Calculated results with some random noise added

## 3C-SiC (F-43m), P on Si's site next to a vacancy of Si
approximate HSE06 results
remark: P_Si–v_Si can rearrange into a lower defect; v_Si can rearrange into a lower defect
Eb (positive if bound) for P_Si^{+} + Va_Si^{-} → (P_Si–Va_Si)^{0}: 1.05 eV